K in Ti at 550 K; ML-r2SCAN; intergranular segregation free energy -0.53 eV